Provenance: each value below was estimated by a machine-learned model emulating the named method, and none was calculated or measured. Some random noise has been added.

For reference, the ML-r2SCAN+rVV10 relaxed work of separation for Ta-ended TaB2(0001) (aluminium diboride structure) coated with In(101), with B impurities at 6.7e14 cm⁻² at the boundary (remark: this method has passed no lab check, and failed one on pairs that react) is 3.2 J/m2.
Within the ML-r2SCAN+rVV10 approximation, the relaxed separation work (lower of the values for leaving the impurity on the film or on the substrate) for an overlayer of RuAl(110) on Mg-ended KMgF3(001) (cubic perovskite structure) with S at a dose of 7.4e14 cm^-2 at the buried interface (remark: this method failed a lab check: a work of adhesion's change between two substrates) takes the value about 0.5 J/m².
This section concerns a layer of Sb(0001) on a substrate of wurtzite-type GaN(11-20) with 3.5e14 Ti atoms per square centimetre sandwiched between them (remark: this method failed its lab check), whose relaxed work of adhesion in ML-r2SCAN+rVV10 is 1.5 J/m2.
In the ML-r2SCAN description of HfO2(111) (baddeleyite structure) coated with CuZn(110), with Cl at a coverage of 3/4 ML at the boundary (remark: not checked against measurements), the work of separation after relaxation is about 0.4 J/m².
Property: separation energy per unit area (after relaxation, impurity kept on the side that minimizes the energy); system: an interface holding an amount of N equivalent to 0.57 ML between Tl(0001) and B-ended aluminium diboride-type TaB2(0001) (remark: not checked against measurements); ML-r2SCAN value: 0.90 J/m².
The table lists the ML-r2SCAN+rVV10 work of adhesion (energy per area to part the interface into relaxed surfaces, leaving the impurity where the energy is lower) for the Al(001)/TaSi2(0001) (C40 structure) stack with 5.1 atoms/nm² of C between the layers (remark: this method has passed no lab check, and failed one on pairs that react) as 2.5 J/m².
ML-r2SCAN+rVV10 puts the impurity-modified work of separation for the NiAl(110)-on-WSi-ended W5Si3(110) (W5Si3 structure) interface carrying Mg at 1/4 monolayer coverage (remark: this method has passed no lab check, and failed one on pairs that react) at about 1.9 J/m2.
Note on the Au(001)/W2C(101) (ζ-Fe2N structure) boundary decorated with H at a dose of 5.9e14 cm^-2 (remark: this method has passed no lab check, and failed one on pairs that react): impurity-modified work of separation with ML-r2SCAN+rVV10 is about 2.3 J/m².
Property: relaxed work of separation (impurity left on the energetically preferred surface); system: the Bi(0001)/YVO4(100) (zircon structure) interface after the addition of 4.5 atoms/nm² of Cr (remark: this method failed a lab check: a work of adhesion's change between two substrates); ML-r2SCAN+rVV10 value: 0.7 J/m².
The short answer is that the ML-r2SCAN work of separation (relaxed, with the impurity staying on whichever surface gives the lower energy) for X2 oxyorthosilicate-type Y2SiO5(001) coated with Pb(001), with O at 9.0 atoms per nm² at the boundary (remark: not checked against measurements) is 0.68 J/m2.
Based on ML-r2SCAN, the work of adhesion (energy per area to part the interface into relaxed surfaces, leaving the impurity where the energy is lower) for Re(0001) in contact with zircon-type YVO4(100) across an interface containing B at an areal density of 7.9 nm^-2 (remark: not checked against measurements) is estimated at about 0.7 J/m².
In the case of δ-MoN-type MoN(10-11) coated with Rh(111), with 8.5 atoms/nm² of Ti at the boundary (remark: not checked against measurements), the relaxed separation energy per unit area from ML-r2SCAN is 3.9 J/m².
ML-r2SCAN+rVV10 predicts the film-substrate work of separation (including relaxation, with the impurity remaining on the surface where it is more stable) for the Cr(110)/Na2O(111) (antifluorite structure) junction incorporating B impurities at 1.3e15 cm⁻² (remark: this method failed a lab check: a work of adhesion's change between two substrates) to be 1.1 J/m2.
What does ML-r2SCAN+rVV10 give for the interfacial work of separation of molybdenum disilicide-type MoSi2(001) coated with Al(111), with Cl impurities at 4.9e14 cm⁻² at the boundary (remark: this method has passed no lab check, and failed one on pairs that react)? 0.7 J/m2.
This section concerns an overlayer of Sb(0001) on Ta-ended ε-Fe2N-type Ta2N(0001) with 4.1 C atoms per square nanometre at the buried interface (remark: not checked against measurements), whose relaxed work of adhesion in ML-r2SCAN is about 1.4 J/m2.
The impurity-modified work of separation for Au(111) on rock salt-type SrO(001) with C at a dose of 3.8e14 cm^-2 where the two meet (remark: not checked against measurements), according to ML-r2SCAN, is 1.3 J/m².
The table lists the ML-r2SCAN relaxed interfacial work of separation for Ta(110)/corundum-type Al2O3(11-20) with C at a dose of 7.0e14 cm^-2 between film and substrate (remark: not checked against measurements) as about 0.9 J/m2.
For the work of separation after relaxation for a layer of Sc(0001) on a substrate of TaN-ended Ta2N(11-21) (ε-Fe2N structure) with F impurities at 4.9e14 cm⁻² sandwiched between them (remark: not checked against measurements), the ML-r2SCAN value is about 2.7 J/m2.
